Estimated by a model fitted to DFT

| compound | method | remark | work of separation [J/m²] |
|---|---|---|---|
| BaO(100) with a SrBi2Ta2O9(100) overlayer | ML-predicted r²SCAN+rVV10 | - | 1.33 |
| Ge(110) with a Cu3VSe4(110) overlayer | ML-predicted r²SCAN+rVV10 | - | 1.01 |
| P-6m2 WC(10-11) on Pm-3m LuPd(110) | ML-predicted r²SCAN+rVV10 | - | 3.18 |
| Zr(0001) with a Rh2P(111) overlayer | ML-predicted r²SCAN+rVV10 | - | 3.84 |
| TaAs2(20-1) with a Co2B(101) overlayer | ML-predicted r²SCAN+rVV10 | - | 2.78 |
| Ir(001) deposited on Mo2C(111) (ζ-Fe2N structure) | ML-predicted r²SCAN+rVV10 | this method has passed no lab check, and failed one on pairs that react | 4.63 |
| Ca4As2O(001) with a ZnGa2S4(100) overlayer | ML-predicted r²SCAN+rVV10 | - | 0.44 |
| Pnma Nb2C(011) on Pm-3m MgAu(111) | ML-predicted r²SCAN+rVV10 | - | 2.4 |
| LaGa2(10-12) with a WC(10-10) overlayer | ML-predicted r²SCAN+rVV10 | - | 2.78 |
| TiAl(110) with a NdHg(100) overlayer | ML-predicted r²SCAN+rVV10 | - | 2.35 |
| Ba3P2O8(0001) with a Pt3Ge(101) overlayer | ML-predicted r²SCAN+rVV10 | this method failed a lab check: work of separation | 0.73 |
| FeP2(101) with a ScSb(100) overlayer | ML-predicted r²SCAN+rVV10 | this method failed a lab check: work of separation | 1.8 |
| Ba2TiSi2O8(100) with a Pd(111) overlayer | ML-predicted r²SCAN+rVV10 | this method failed a lab check: work of separation | 0.86 |
| Ti2AlC(0001) with a LaCuO3(01-12) overlayer | ML-predicted r²SCAN+rVV10 | - | 8.94 |
| CoAl(110) deposited on LaInO3(001) (orthorhombic perovskite structure) | ML-predicted r²SCAN+rVV10 | this method failed a lab check: a work of adhesion's change between two substrates | 2.29 |
| LaNbO4(110) with a Pd(111) overlayer | ML-predicted r²SCAN+rVV10 | this method failed a lab check: work of separation | 1.04 |